Machine-learning estimates, not calculations

wurtzite AlN (P63mc), As-on-Al substitution with Si at a site normally held by Al as its nearest neighbour
functional: estimated HSE06
defect-pair binding energy for As_Al(0) + Si_Al(+1) → As_Al–Si_Al(+1): 0.25 eV

silicon, single Be interstitial immediately neighbouring B substituting for Si
functional: ML-predicted HSE06
binding energy (positive if they attract) (B_Si(-1) + Be_i(0) → B_Si–Be_i(-1)): 0.22 eV

rhombohedral LaAlO3 (R-3c), nearest-neighbor pair of In on the Al site and an As_O substitution
functional: estimated HSE06
binding energy, neutral complex from neutral partners: 0.15 eV

rock-salt MgO, tellurium substituting for oxygen paired with zinc substituting for magnesium
functional: ML-HSE06
binding energy (Fermi level at the conduction band's bottom): 0.9 eV

zinc-blende GaAs (F-43m), nearest-neighbour pair of Hf substituting for Ga and the S_As substitutional defect
functional: ML-estimated HSE06
charge-neutral pair binding energy: 0.3 eV

fluorite CeO2, Ce replacing an O atom next to a Cl_O substitution
functional: ML-estimated HSE06
pair binding energy at total charge +4: 0.24 eV

HfO2 (Pca21), interstitial Cu adjacent to substitutional Lu on the Hf site
functional: surrogate HSE06
binding energy (positive if they attract) (Fermi level at the conduction band's bottom): -0.02 eV

cubic BAs, 1NN complex of the Y-on-B substitution with C at a site normally held by B
functional: ML-HSE06
energy lowering upon pairing, C_B(-1) + Y_B(0) → C_B–Y_B(-1): 0.55 eV